# Neural-network predictions for known or invented materials

compound & functional & remark & Φ_Bn [eV] \\
\hline
AlN (000-1)–Hf4CuSi4 interface & ML-r2SCAN with HSE06 band edges & this method failed a lab check & 2.29 \\
AlGaN2 (0001)–RuO2 interface & ML-r2SCAN with HSE06 band edges & this method failed a lab check & 1.94 \\
V3Sn on 6H-SiC(0001) & ML-r2SCAN with HSE06 band edges & this method failed a lab check & 0.65 \\
Ti3Sb on c-BN(110) & ML-r2SCAN with HSE06 band edges & this method failed a lab check & 3.20 \\
Ge (111)–TaIr interface & ML-r2SCAN with HSE06 band edges & this method failed a lab check & 0.58 \\
4H-SiC (000-1)–Nb3In interface & ML-r2SCAN with HSE06 band edges & this method failed a lab check & 1.76 \\
4H-SiC (000-1)–TaV2 interface & ML-r2SCAN with HSE06 band edges & this method failed a lab check & 1.34 \\
diamond (001)–RuO2 interface & ML-r2SCAN with HSE06 band edges & this method failed a lab check & 3.91 \\
NiAs on Ge(111) & ML-r2SCAN with HSE06 band edges & this method failed a lab check & 0.60 \\
AlN (0001)–Mo2N interface & ML-r2SCAN with HSE06 band edges & this method failed a lab check & 2.99 \\
Ge (110)–ErGa3 interface & ML-r2SCAN with HSE06 band edges & this method failed a lab check; 4f levels left out & 0.49 \\
Ge (111)–NiGa interface & ML-r2SCAN with HSE06 band edges & this method failed a lab check & 0.61 \\